Predictions of a model fitted to DFT for real and hypothetical materials (not first-principles results):

ML-r2SCAN+rVV10 with HSE06 band edges run on monolayer ZrSe2/PtTe (remark: this method failed a lab check) finished: n-type barrier height = 0.24 eV
ML-r2SCAN+rVV10 with HSE06 band edges run on monolayer MoSi2N4 on Sn(100) (remark: this method failed a lab check) finished: n-type barrier height = 0.44 eV
ML-r2SCAN+rVV10 with HSE06 band edges run on monolayer α-In2Se3 (tetrahedral In down)/AuAl2(111) (remark: this method failed a lab check) finished: n-type barrier height = 0.15 eV
ML-r2SCAN+rVV10 with HSE06 band edges run on monolayer InSe/V(100) (remark: this method failed a lab check) finished: n-type barrier height = 1.01 eV
ML-r2SCAN+rVV10 with HSE06 band edges run on monolayer GaS/TiSe2 (remark: this method failed a lab check) finished: n-type barrier height = 1.86 eV
ML-r2SCAN+rVV10 with HSE06 band edges run on monolayer MoTe2/Zn(0001) (remark: this method failed a lab check) finished: n-type barrier height = 0.49 eV
ML-r2SCAN+rVV10 with HSE06 band edges run on monolayer ZrS3/Cd(10-10) (remark: this method failed a lab check) finished: n-type barrier height = 0.05 eV
ML-r2SCAN+rVV10 with HSE06 band edges run on monolayer SnSe2 on Os(0001) (remark: this method failed a lab check) finished: n-type barrier height = 0.32 eV
ML-r2SCAN+rVV10 with HSE06 band edges run on monolayer HfS2/ZrSiS (remark: this method failed a lab check) finished: n-type barrier height = 0.27 eV
ML-r2SCAN+rVV10 with HSE06 band edges run on monolayer PtTe2/ZrSiSe (remark: this method failed a lab check) finished: n-type barrier height = 0.92 eV
ML-r2SCAN+rVV10 with HSE06 band edges run on monolayer BiOCl/Ti3C2Cl2 (remark: this method failed a lab check) finished: n-type barrier height = -0.02 eV
ML-r2SCAN+rVV10 with HSE06 band edges run on monolayer GeSe on Sb(0001) (remark: this method failed a lab check) finished: n-type barrier height = 1.05 eV
ML-r2SCAN+rVV10 with HSE06 band edges run on monolayer SnSe2 on WSi2(110) (remark: this method failed a lab check) finished: n-type barrier height = 0.11 eV
ML-r2SCAN+rVV10 with HSE06 band edges run on monolayer MoSe2/Zn(0001) (remark: this method failed a lab check) finished: n-type barrier height = 0.57 eV
ML-r2SCAN+rVV10 with HSE06 band edges run on monolayer PbI2/TiSe2 (remark: this method failed a lab check) finished: n-type barrier height = 1.26 eV
ML-r2SCAN+rVV10 with HSE06 band edges run on monolayer antimonene/Mo(111) (remark: this method failed a lab check) finished: n-type barrier height = 1.03 eV
ML-r2SCAN+rVV10 with HSE06 band edges run on monolayer MoSSe (Se side down)/Pb(110) (remark: this method failed a lab check) finished: n-type barrier height = 0.55 eV
ML-r2SCAN+rVV10 with HSE06 band edges run on monolayer arsenene/Ta(110) (remark: this method failed a lab check) finished: n-type barrier height = 0.96 eV
ML-r2SCAN+rVV10 with HSE06 band edges run on monolayer WSSe (Se side down) on TiN(110) (remark: this method failed a lab check) finished: n-type barrier height = 0.47 eV
ML-r2SCAN+rVV10 with HSE06 band edges run on monolayer ZrNCl/Sb(0001) (remark: this method failed a lab check) finished: n-type barrier height = 0.22 eV
ML-r2SCAN+rVV10 with HSE06 band edges run on monolayer MoTe2/Ti(0001) (remark: this method failed a lab check) finished: n-type barrier height = 0.62 eV
ML-r2SCAN+rVV10 with HSE06 band edges run on monolayer ZrSe2 on HfTe2 (remark: this method failed a lab check) finished: n-type barrier height = 0.23 eV
ML-r2SCAN+rVV10 with HSE06 band edges run on monolayer α-In2Se3 (octahedral In down) on Pd(110) (remark: this method failed a lab check) finished: n-type barrier height = -0.22 eV
ML-r2SCAN+rVV10 with HSE06 band edges run on monolayer TiS3/Ru(0001) (remark: this method failed a lab check) finished: n-type barrier height = 0.09 eV
ML-r2SCAN+rVV10 with HSE06 band edges run on monolayer BiOBr/1T-TaSe2 (remark: this method failed a lab check) finished: n-type barrier height = 0.17 eV
ML-r2SCAN+rVV10 with HSE06 band edges run on monolayer BiOBr on CoSi2(111) (remark: this method failed a lab check) finished: n-type barrier height = 0.07 eV
ML-r2SCAN+rVV10 with HSE06 band edges run on monolayer arsenene/Pb(100) (remark: this method failed a lab check) finished: n-type barrier height = 0.62 eV
ML-r2SCAN+rVV10 with HSE06 band edges run on monolayer PtTe2 on Co(10-10) (remark: this method failed a lab check) finished: n-type barrier height = 0.95 eV
ML-r2SCAN+rVV10 with HSE06 band edges run on monolayer BiOCl/Ru(10-11) (remark: this method failed a lab check) finished: n-type barrier height = -0.31 eV
ML-r2SCAN+rVV10 with HSE06 band edges run on monolayer MoS2 on TiSe2 (remark: this method failed a lab check) finished: n-type barrier height = 1.24 eV
ML-r2SCAN+rVV10 with HSE06 band edges run on monolayer PbI2/Ir(111) (remark: this method failed a lab check) finished: n-type barrier height = 0.38 eV
ML-r2SCAN+rVV10 with HSE06 band edges run on monolayer GaTe/ZrTe2 (remark: this method failed a lab check) finished: n-type barrier height = 1.38 eV